# Estimates from a network trained on simulations for known or invented materials (not simulated directly)

We ran ML-DFT (r2SCAN) on Ge₂InNiY (space group P4/mmm, no. 123) and found that its stiffness matrix element C44 is 34.8 GPa.
We ran ML-r2SCAN+U and HSE06 on Ca₂O₈Pt₃ (space group P6₃mc, no. 186) and found that its stiffness matrix element C44 is 29.2 GPa.
We ran ML-DFT (r2SCAN) on Ba₈Ga₁₅Nb₅Sr₁₂ (space group R3̄m, no. 166) and found that its stiffness matrix element C44 is 17.2 GPa.
We ran ML-DFT (r2SCAN) on BaCuF₃La (space group P6₃/mmc, no. 194) and found that its stiffness matrix element C44 is 21.9 GPa.
We ran ML-r2SCAN+rVV10 on AsSb₅Tb₂Y₂Zr₉ (space group I4/mmm, no. 139) and found that its stiffness matrix element C44 is 39.6 GPa.
We ran ML-DFT (r2SCAN) on Ba₆PdPt₁₀Zr (space group Cmcm, no. 63) and found that its stiffness matrix element C44 is 22.8 GPa.
When Mg8Pt2Ge (space group Immm) is calculated with ML-DFT (r2SCAN), the stiffness matrix element C44 is 38.5 GPa.
When In₂Pd₆Sr₃ (space group Im3̄m, no. 229) is calculated with ML-DFT (r2SCAN), the stiffness matrix element C44 is 34.3 GPa.
When Ag₇Fe₃InTi₂ (space group P3, no. 143) is calculated with ML-DFT (r2SCAN), the stiffness matrix element C44 is 33.8 GPa.
When CsGaI₄O₁₂ (space group C2, no. 5) is calculated with ML-DFT (r2SCAN), the stiffness matrix element C44 is 21.0 GPa.
We ran ML-DFT (r2SCAN) on HgZnS2 (space group Pmc21) and found that its stiffness matrix element C44 is 20.2 GPa.
We ran ML-DFT (r2SCAN) on AsSeYZn (space group R3̄m, no. 166) and found that its stiffness matrix element C44 is 12.7 GPa.
When AlAuCe₂F₂O₆ (space group P1, no. 1) is calculated with ML-r2SCAN+U, the stiffness matrix element C44 is 49.2 GPa.
We ran ML-DFT (r2SCAN) on LaRh₄Sn₁₂ (space group Im3̄, no. 204) and found that its stiffness matrix element C44 is 25.5 GPa.
We ran ML-DFT (r2SCAN) on Mg3CuO (space group Cmcm) and found that its stiffness matrix element C44 is 50.6 GPa.
When Ni2AgAl7 (space group P-4m2) is calculated with ML-DFT (r2SCAN), the stiffness matrix element C44 is 61.4 GPa.